Surrogate-model predictions

diamond cubic Si, Mn_i–Ni_i complex; surrogate HSE; binding energy of the complex for Mn_i[0] + Ni_i[0] → (Mn_i-Ni_i)[0] (energy cost of separating the pair): 0.34 eV
α-SnO, Hf_Sn–Cl_i complex; estimated HSE; binding energy of the complex for neutral defects (energy cost of separating the pair): 0.44 eV
Si2N2O in No. 36, As_Si–Si_O complex; ML-HSE; binding energy of the complex for As_Si[+1] + Si_O[+2] → (As_Si-Si_O)[+3] (energy cost of separating the pair): 0.56 eV
hexagonal BN, Sn_B–K_i complex; surrogate HSE; binding energy of the complex for Sn_B[-1] + K_i[-1] → (Sn_B-K_i)[-2] (energy cost of separating the pair): 1.56 eV
monoclinic ZrO2 in P21/c, Al on Zr's site next to Sb on Zr's site; ML-predicted HSE; binding energy of the complex for Al_Zr[-1] + Sb_Zr[+1] → (Al_Zr-Sb_Zr)[0] (energy cost of separating the pair): 0.41 eV
CuAu-I ordered InGaAs2 in P-4m2, Ba on In's site next to Si on In's site, an ordered alloy; ML-HSE; binding energy of the complex for Fermi energy at mid-gap (energy cost of separating the pair): 0.56 eV
ZnTe in F-43m, Ga on Zn's site next to interstitial H; ML-estimated HSE; binding energy of the complex for Ga_Zn[+1] + H_i[-1] → (Ga_Zn-H_i)[0] (energy cost of separating the pair): 0.78 eV
alpha-Al2O3, Y_Al–N_i complex; ML-predicted HSE; binding energy of the complex for Fermi energy at the conduction band edge (energy cost of separating the pair): 0.35 eV
wurtzite BeO, B_Be–Ti_Be complex; ML-HSE; binding energy of the complex for Fermi energy at the conduction band edge (energy cost of separating the pair): -0.2 eV
ZB GaAs, Ga_As–Zr_Ga complex; estimated HSE; binding energy of the complex for Fermi energy at mid-gap (energy cost of separating the pair): 0.88 eV
HfSiO4 in I41/amd, Mg on Hf's site next to a vacancy of Si; estimated HSE; binding energy of the complex for Mg_Hf[0] + V_Si[0] → (Mg_Hf-V_Si)[0] (energy cost of separating the pair): 1.5 eV
quartz (SiO2) in No. 154, Ca_Si–C_i complex; ML-HSE; binding energy of the complex for Ca_Si[-2] + C_i[0] → (Ca_Si-C_i)[-2] (energy cost of separating the pair): 0.87 eV
4H-SiC, substitutional In on the C site complexed with substitutional vanadium on the Si site; ML-HSE; binding energy of the complex for In_C[-1] + vanadium_Si[0] → (In_C-vanadium_Si)[-1] (energy cost of separating the pair): 0.94 eV
m-HfO2, Be_Hf–Mn_i complex; estimated HSE; binding energy of the complex for Be_Hf[-2] + Mn_i[0] → (Be_Hf-Mn_i)[-2] (energy cost of separating the pair): 1.2 eV
wurtzite AlN in No. 186, Mn_Al–Sc_Al complex; estimated HSE; binding energy of the complex for neutral defects (energy cost of separating the pair): 0.12 eV
2H-MoS2 in P63/mmc, Mg on Mo's site next to a vacancy of S; ML-estimated HSE; binding energy of the complex for Mg_Mo[0] + V_S[0] → (Mg_Mo-V_S)[0] (energy cost of separating the pair): 1.57 eV
beta-Ga2O3 in No. 12, Sc_Ga–V_O complex; surrogate HSE; binding energy of the complex for neutral defects (energy cost of separating the pair): -0.17 eV
B4 ZnO, Al_Zn–Ge_Zn complex; ML-estimated HSE; binding energy of the complex for Fermi energy at the conduction band edge (energy cost of separating the pair): -0.02 eV
ordered Hf0.5Zr0.5O2 in No. 7, Al_Hf–Si_Zr complex, chemically ordered alloy; ML-predicted HSE; binding energy of the complex for Al_Hf[0] + Si_Zr[0] → (Al_Hf-Si_Zr)[0] (energy cost of separating the pair): 0.64 eV
hexagonal La2O3 in P-3m1, Fe on La's site next to N on O's site; ML-HSE; binding energy of the complex for Fe_La[0] + N_O[-1] → (Fe_La-N_O)[-1] (energy cost of separating the pair): 0.52 eV
rutile SnO2 in No. 136, Fe_Sn–Co_i complex; ML-HSE; binding energy of the complex for Fe_Sn[0] + Co_i[+2] → (Fe_Sn-Co_i)[+2] (energy cost of separating the pair): 0.39 eV
C in Fd-3m, N on C's site next to Si on C's site; ML-estimated HSE; binding energy of the complex for Fermi energy at the conduction band edge (energy cost of separating the pair): 1.3 eV
tetragonal SrTiO3 in No. 140, Ga_Ti–In_Sr complex; estimated HSE; binding energy of the complex for neutral defects (energy cost of separating the pair): 3.02 eV
cubic In2O3, In monovacancy complexed with the vanadium interstitial; ML-HSE; binding energy of the complex for V_In[0] + vanadium_i[+2] → (V_In-vanadium_i)[+2] (energy cost of separating the pair): 3.42 eV
3C-GaP, C_P–Sr_Ga complex; ML-estimated HSE; binding energy of the complex for Fermi energy at mid-gap (energy cost of separating the pair): -0.17 eV
InGaZnO4 in No. 10, N_O–Co_i complex, chemically ordered alloy; ML-estimated HSE; binding energy of the complex for N_O[0] + Co_i[+1] → (N_O-Co_i)[+1] (energy cost of separating the pair): 1 eV
sphalerite (ZnS), Sc_Zn–Fe_i complex; ML-estimated HSE; binding energy of the complex for Fermi energy at mid-gap (energy cost of separating the pair): -0.21 eV
cubic Y2O3, C_O–Zn_Y complex; estimated HSE; binding energy of the complex for C_O[+2] + Zn_Y[-1] → (C_O-Zn_Y)[+1] (energy cost of separating the pair): 2.64 eV
rutile GeO2, S_O–C_i complex; surrogate HSE; binding energy of the complex for S_O[0] + C_i[+2] → (S_O-C_i)[+2] (energy cost of separating the pair): 0.53 eV
zinc-blende CdTe, C_i–Cd_i complex; surrogate HSE; binding energy of the complex for C_i[0] + Cd_i[+2] → (C_i-Cd_i)[+2] (energy cost of separating the pair): 0.55 eV
wurtzite GaN in No. 186, Mo_Ga–P_Ga complex; ML-estimated HSE; binding energy of the complex for Mo_Ga[0] + P_Ga[+1] → (Mo_Ga-P_Ga)[+1] (energy cost of separating the pair): 0.73 eV
zinc-blende GaSb in F-43m, As on Ga's site next to Ge on Ga's site; ML-HSE; binding energy of the complex for As_Ga[+1] + Ge_Ga[+1] → (As_Ga-Ge_Ga)[+2] (energy cost of separating the pair): -0.17 eV